Machine-learning estimates, not calculations

formula; symmetry; case; functional; remark; result
w-AlN; -; single As atom replacing Al as a nearest neighbour of the Mn_Al substitutional defect; surrogate HSE06; shallow levels aren't counted; energy of the -1/-2 transition above the valence band top 5.33 eV
β-Ga2O3; -; complex of the Ga interstitial and the Ga interstitial at nearest-neighbour separation; ML-predicted HSE06; shallow levels aren't counted; E(+6/+4) − E_VBM 2.83 eV
4H-SiC; -; interstitial Cu atom adjacent to the Sb-on-Si substitution; estimated HSE06; shallow levels aren't counted; transition level above valence band (+2/0) 2.12 eV
cubic Sc2O3; Ia-3; Sc monovacancy next to one Be atom in an interstitial position; estimated HSE06; shallow levels aren't counted; transition level above valence band (+2/+1) 1.09 eV